Estimated by a model fitted to DFT

formula; functional; remark; interfacial work of separation [J/m²]
F-43m ZnSe(110)/I-42d MgSiAs₂(001) stack; surrogate r2SCAN+rVV10; -; 0.78
Fm-3m PbS(100)/Pn-3m Ag₂O(100) stack; surrogate r2SCAN+rVV10; -; 1.32
Fm-3m YSe(100) on P42/mnm IrO2(101); surrogate r2SCAN+rVV10; -; 3.33
Pb(111) on ZnTiO3(0001) (ilmenite structure); surrogate r2SCAN+rVV10; this method failed a lab check: a work of adhesion's change between two substrates; 0.66
P6₂22 NbGe₂(0001)/Fm-3m Au(111) stack; surrogate r2SCAN+rVV10; -; 2.46
P6₃/mmc Tc(10-10)/Im-3m Mo(100) stack; surrogate r2SCAN+rVV10; -; 5.05
P6₃/mmc TaS₂(0001)/R-3m RbTmO₂(0001) stack; surrogate r2SCAN+rVV10; this method failed a lab check: work of separation; 0.63
I4/mcm CuAl₂(110)/P-4m2 AlInAs₂(001) [zincblende (100)] stack; surrogate r2SCAN+rVV10; this method failed a lab check: work of separation; 1.17